# Predictions of a model fitted to DFT for real and hypothetical materials (not calculations)

crystal; symmetry; case; theory; formation energy [eV]
orthorhombic Y3ZrC4; #65; neutral missing carbon atom (VC), C-rich; ML-r²SCAN; -0.03
monoclinic GaPd2CaNa; #5; neutral missing calcium atom (VCa), Ca-rich; ML-r²SCAN; 2.55
hexagonal LaCaGe; #189; neutral missing lanthanum atom (VLa), La-rich; ML-r²SCAN; 1.88
Al2CmN3; Cmc21; neutral C vacancy, C-rich; ML-r²SCAN; 3.16
6H-perovskite Ir2InBa3O9; -; neutral missing oxygen atom (VO), O-rich; ML-r²SCAN; 2.93
TaAlGe; Fdd2; neutral Ge vacancy, Ge-rich; ML-r²SCAN; 2.57
SrSn3Pd12Se4S12; P-1; neutral Se vacancy, Se-rich; ML-r²SCAN; 2.19
FrGdMo2O8; Pmmn; neutral O vacancy, O-rich; ML-r2SCAN+U; 4.77
Zn2VAl; Fm-3m; neutral Al vacancy, Al-rich; ML-r²SCAN; 1.73
monoclinic ZnPd2As; #14; neutral missing zinc atom (VZn), Zn-rich; ML-r²SCAN; 1.27
tetragonal Ni3MgSe4; #121; neutral missing selenium atom (VSe), Se-rich; ML-r2SCAN+rVV10; 2.82
orthorhombic CoTaSi2; #71; neutral missing cobalt atom (VCo), Co-rich; ML-r²SCAN; 1.70
tetragonal Pt2SrSi2; #139; neutral missing platinum atom (VPt), Pt-rich; ML-r²SCAN; 1.70
orthorhombic zirconium disulfate; #62; neutral missing sulfur atom (VS), S-rich; ML-r²SCAN; 8.52
monoclinic NbFeO2F4; #5; neutral missing iron atom (VFe), Fe-rich; ML-r2SCAN+U; 9.63
monoclinic YSbTe4; #12; neutral missing tellurium atom (VTe), Te-rich; ML-r2SCAN+rVV10; 0.68